Estimates from a network trained on simulations for real and hypothetical materials:

With ML-DFT (r2SCAN), we obtain for TiNbAl2B8 (space group Amm2) a reflectivity (633 nm) of 49.6 %.